Estimates, from a fitted model

For each compound: ML-estimated linear thermal expansion coefficient [10⁻⁶/K]; ML-estimated highest phonon frequency [cm-1]; ML-estimated Debye temperature [K]; ML-estimated incompressibility [GPa]; ML-estimated formation enthalpy [eV/atom]
Ag₂Cl₃I₂K₃: 33 200 158 20 -1.4
Pd₂S₄Sr: 13 410 253 53 -0.9
LaCr₀.₇Mg₀.₃O₃ (#62): 9 730 499 170 -3.2
Zn₁₇Zr₂ (#166): 18 260 375 100 -0.25
Al₀.₁Ni₀.₉: 13 320 448 190 -0.18
Sr2NiSe3: 16 240 232 46 -1.5
Ti₀.₉₇₅Tm₀.₀₄S₂: 17 370 328 46 -1.5
CMg₂Pt₂Tb (#139): 10 570 272 130 -0.74
GeIrO₄: 5.0 830 504 270 -1.3
INa₅O₆: 29 620 431 59 -1.5
Ni₂P₀.₄Sb₀.₆: 14 360 308 150 -0.35
HfW1.98Te0.02O8: -9 1000 312 90 -2.6
Mn₂P₀.₉₁Bi₀.₀₉: 18 400 411 100 -0.45
LaMnSi₁.₈₄Ge₀.₁₆: 13 400 378 100 -0.65
KTa0.49Nb0.51O3: 7.6 630 511 170 -2.9
CaTi₃.₈₆Cu₃B₀.₁₄O₁₂: 10 790 638 210 -2.6